According to ML-r2SCAN+rVV10, a NiS(022̄1) (R3m)/Y₃Al₅O₁₂(110) (Ia3̄d) stack (remark: this method failed a lab check) has an interfacial work of separation of 1.21 J m-2.